Estimated by a model fitted to DFT

We ran ML-estimated r2SCAN+rVV10 on R-3m Sb(0001) on Pnma YCuS2(001) (remark: this method failed a lab check: work of separation) and found that its W_sep is 0.36 J/m2.